1. tetragonal MgSnP2 (space group #111): ML-r²SCAN clamped-ion permittivity ε∞ computed with the r2SCAN functional 8.3
2. MgSc4FeNiSn (space group P-3m1): ML-r²SCAN bare plasma frequency ωpl 2.39 eV
3. orthorhombic PrRhS3 (space group #29): ML-r²SCAN bulk modulus 101 GPa
4. film of CaIn2P2 (0001) on NiB (010): ML-r²SCAN+rVV10 (remark: this method failed a lab check) work of separation (WoS) 2.12 J m-2
5. InAlP2 (001) with a Pd3B overlayer: ML-r²SCAN interfacial energy 0.30 J m-2
6. interface of YGa0.25Sc0.75O3 with KTaO3, strained to SrTiO3 (001): an ML model of a dielectric-dependent hybrid + SOC (remark: this method failed a lab check) VBM of YGa0.25Sc0.75O3 relative to KTaO3 0.09 eV
7. Au3CS6O18F8 (space group Imm2): ML-r²SCAN bulk modulus 13.3 GPa
8. BL NbNi2Se3: ML-r²SCAN+rVV10 (remark: this method failed a lab check) reversible work of separation per unit interface area 0.350 J m-2
9. TbSn2Bi7S16 (space group R-3m): ML-r²SCAN+rVV10 enthalpy of formation -0.60 eV/atom
10. amorphous 72ZnO–20.4WO3–7.5Ta2O5 (mol%): ML-r²SCAN (remark: a learned potential made the glass) ε(0) 14.4
11. monoclinic InCaAgTi3O3F12 (space group #9): ML-r²SCANh static dielectric constant 13.0
12. rhombohedral LaCrF6 (space group #166): ML-r²SCAN+U effective mass of electrons 7.9 m_e